Crystal, Method, "abs. cross section per particle volume (small sphere in water, 700–1350 nm) [μm²/μm³]"
fluorite-type AuGa2, ML-DFT (r2SCAN), 4.40